Estimated by a model fitted to DFT

indium gallium zinc oxide [P2/m, monoclinic], silicon–oxygen complex (Si_In–O_i), chemically ordered alloy
functional: estimated HSE06
binding energy (positive means attraction) for Si_In (q = +1) + O_i (q = -2) → (Si_In-O_i) (q = -1): 1.29 eV

sinoite (disilicon dinitride oxide), vacancy–hydrogen complex (V_O–H_i)
functional: ML-predicted HSE06
binding energy (positive means attraction) for E_F at midgap: 1.33 eV

diamond cubic Si [Fd-3m], W on Si's site next to interstitial vanadium (V, which isn't a vacancy)
functional: ML-predicted HSE06
binding energy (positive means attraction) for neutral pair from neutral constituents: 1.15 eV

zinc-blende Si0.5Ge0.5, aluminum–gallium complex (AlSi–GaSi), chemically ordered alloy
functional: ML-HSE06
binding energy (positive means attraction) for neutral pair from neutral constituents: -0.31 eV

rhombohedral lanthanum aluminium oxide [R-3c, rhombohedral], strontium–tungsten complex (SrAl–WAl)
functional: estimated HSE06
binding energy (positive means attraction) for neutral pair from neutral constituents: 4.01 eV

sapphire (aluminum(III) oxide), gallium–tin complex (GaAl–SnAl)
functional: ML-predicted HSE06
binding energy (positive means attraction) for E_F at the VBM: -0.13 eV

3C-carborundum [F-43m, cubic], oxygen–iron complex (O_Si–Fe_i)
functional: ML-predicted HSE06
binding energy (positive means attraction) for O_Si (q = +1) + Fe_i (q = +1) → (O_Si-Fe_i) (q = +2): 1.22 eV

antiferrodistortive strontium titanium trioxide, vacancy–manganese complex (V_Sr–Mn_i)
functional: ML-predicted HSE06
binding energy (positive means attraction) for V_Sr (q = -2) + Mn_i (q = +1) → (V_Sr-Mn_i) (q = -1): 1.02 eV

germanium-I, lanthanum–tin complex (LaGe–SnGe)
functional: surrogate HSE06
binding energy (positive means attraction) for La_Ge (q = +1) + Sn_Ge (q = 0) → (La_Ge-Sn_Ge) (q = +1): 0.25 eV

2H-tungsten(IV) sulfide, magnesium–sulfur complex (MgW–SW)
functional: surrogate HSE06
binding energy (positive means attraction) for neutral pair from neutral constituents: 1.07 eV

hafnium(IV) silicate [I41/amd, tetragonal], hafnium–zirconium complex (HfSi–ZrSi)
functional: ML-estimated HSE06
binding energy (positive means attraction) for neutral pair from neutral constituents: 0.02 eV

2H-tungsten(IV) selenide, molybdenum–beryllium complex (Mo_W–Be_i)
functional: ML-estimated HSE06
binding energy (positive means attraction) for E_F at the CBM: -0.05 eV

C [Fd-3m], N on C's site next to Sb on C's site
functional: estimated HSE06
binding energy (positive means attraction) for neutral pair from neutral constituents: 3.53 eV

rutile germanium(IV) oxide, lithium–magnesium complex (LiGe–MgGe)
functional: estimated HSE06
binding energy (positive means attraction) for Li_Ge (q = +1) + Mg_Ge (q = 0) → (Li_Ge-Mg_Ge) (q = +1): 1.79 eV

wurtzite gallium mononitride, beryllium–fluorine complex (Be_i–F_i)
functional: estimated HSE06
binding energy (positive means attraction) for E_F at the VBM: 0.16 eV

cubic scandium sesquioxide [Ia-3, cubic], lithium–phosphorus complex (LiSc–PSc)
functional: ML-HSE06
binding energy (positive means attraction) for neutral pair from neutral constituents: 6.87 eV

beta-gallium sesquioxide [C2/m, monoclinic], germanium–fluorine complex (Ge_Ga–F_i)
functional: ML-predicted HSE06
binding energy (positive means attraction) for E_F at midgap: 0.49 eV

boron nitride [F-43m, cubic], lithium–magnesium complex (LiB–MgB)
functional: ML-predicted HSE06
binding energy (positive means attraction) for Li_B (q = -1) + Mg_B (q = -1) → (Li_B-Mg_B) (q = -2): 0.01 eV

ferroelectric orthorhombic hafnium(IV) oxide, lithium–nickel complex (LiHf–NiHf)
functional: ML-HSE06
binding energy (positive means attraction) for Li_Hf (q = -1) + Ni_Hf (q = -1) → (Li_Hf-Ni_Hf) (q = -2): 1.04 eV

magnesium monoxide [Fm-3m, cubic], aluminum–titanium complex (AlMg–TiMg)
functional: estimated HSE06
binding energy (positive means attraction) for Al_Mg (q = +1) + Ti_Mg (q = 0) → (Al_Mg-Ti_Mg) (q = +1): 0.07 eV

CuAu-type In0.5Ga0.5As, fluorine–titanium complex (FAs–TiIn), chemically ordered alloy
functional: ML-HSE06
binding energy (positive means attraction) for E_F at midgap: 0.04 eV

hexagonal lanthanum sesquioxide, gallium–chlorine complex (Ga_La–Cl_i)
functional: surrogate HSE06
binding energy (positive means attraction) for E_F at midgap: 0.74 eV

monoclinic ZrO2 [P21/c], Cu on Zr's site next to Hf on Zr's site
functional: estimated HSE06
binding energy (positive means attraction) for Fermi level at the host's own trapped hole's level: 0 eV

bixbyite In2O3 [Ia-3], S on O's site next to Sb on In's site
functional: ML-estimated HSE06
binding energy (positive means attraction) for S_O (q = +2) + Sb_In (q = +2) → (S_O-Sb_In) (q = +4): -1.29 eV